AlBaIn3S4Se3 in Cmc21 by ML-r²SCAN+rVV10 shifted to the HSE06 gap → 589 nm refractive index 2.60
Ca3SrO4 in Pmc21 by ML-r2SCAN meta-GGA → crystal density 3.77 g/cc
C7H7NO4Mo in P-1 by ML-r2SCAN meta-GGA → r2SCAN band gap before spin-orbit correction 2.80 eV
AuORbSe in P4/nmm by ML-r²SCAN with spin–orbit coupling → r²SCAN bandgap including SOC 1.11 eV
Cl2Sr in P21/c by ML-r2SCAN meta-GGA → frequency of the highest polar LO mode 246 cm-1
C3HfZr2 in P-3m1 by ML-r2SCAN meta-GGA → ħω of the lowest plasmon 18.1 eV
GdBiSe4 in C2/c, neutral Se vacancy, Se-rich by ML-r2SCAN meta-GGA → change in net magnetic moment 0.00 Bohr magnetons
Ag2AlCuF6 in C2/m by ML-r2SCAN meta-GGA → predicted min. direct gap 1.34 eV
ordered Mg7In0.5Al0.5 in P4/mmm by ML-r2SCAN meta-GGA → best-axis ρλ 10.4 ×10⁻¹⁶ Ω m²
La2Te5V in C2/m by ML-r²SCAN+rVV10 → magnetic polarization J 0.065 T
Ge2Ni3Sb2 in R3m by ML-r²SCAN+rVV10 → SOC-corrected formation energy -0.13 eV per atom
GaIrU in P-62m by ML-r2SCAN meta-GGA → average speed of sound 2.20 km/s